# Estimates from a network trained on simulations

## V4MnZnK4O14 (No. 12), at a temperature of 300 K
ML-r2SCAN+U results
lattice component of thermal conductivity (κ_l): 1.32 W/mK

## manganese nickel tin oxide MnNi2Sn2O7 (No. 129), at a temperature of 300 K
ML-r2SCAN+U+rVV10 results
lattice component of thermal conductivity (κ_l): 10.5 W/mK

## B2SF4 (R-3m), at 300 K
ML-DFT (r2SCAN) results
lattice component of thermal conductivity (κ_l): 3.07 W/mK

## Ca2SiHfGe2O10 (No. 2), at a temperature of 300 K
ML-DFT (r2SCAN) results
lattice component of thermal conductivity (κ_l): 3.17 W/mK